Values estimated by a neural network (not first-principles results)

YCrO3(100) (Pnma)/CuInTe2(110) (I-42d); ML-r2SCAN+rVV10 (remark: this method failed a lab check); work of separation per unit area 0.81 J/m²
Ba3MnN3 (P63/m), (0001) surface; ML-r²SCAN; vacuum work function 2.35 eV
UNiGe3 (No. 65); ML-r²SCAN; K_0 109 GPa
GaCO3 (No. 11), (100) facet, from the bulk band edges; ML-HSE; ionisation energy 8.19 eV
Cs3Sb2Br6Cl3 (No. 164); ML-HSE; estimated band-gap energy 2.47 eV
Be5Ni2ZnAs2Te4 (No. 160); ML-r²SCAN; ΔE_f -0.37 eV per atom
Hf6Ge4Pt5Se25 (No. 147); ML-r2SCAN+rVV10; estimated band-gap energy 0.42 eV
Sr2CaIrPb2O9 (No. 49); ML-r²SCAN; m_h* 2.39 m_e
La6RuSi2O8 (Fm-3m); ML-r²SCAN; shear modulus 56 GPa
amorphous W11Sn9Nb59S21; ML-r2SCAN with HSE06's shift (remark: a learned potential made the glass; this method failed a lab check); estimated E_g (Tauc) 2.72 eV
LaPtPdGe2 (I-4m2); ML-r²SCAN; intrinsic resistivity at 300 K 30.3 μΩ·cm
Y2Er4Se3O6 (No. 150); ML-r²SCAN; isotope-pure κ_ph at T = 300 K, averaged over directions (BTE, r2SCAN) 4.4 W/(m·K)
amorphous Ge28Se55S17; ML-r2SCAN+rVV10 (remark: a learned potential made the glass); E_form -0.18 eV per atom
Er2Pt/Ge(110) stack; ML-r2SCAN with HSE06 band edges (remark: this method failed a lab check; 4f levels left out); electron barrier height 0.51 eV
a-Ga22Ge25S53 (at.%); ML-r2SCAN+D3 (remark: a learned potential made the glass); E_form -0.41 eV per atom
SrCaCuS3 (No. 12); ML-r²SCAN; K_0 57 GPa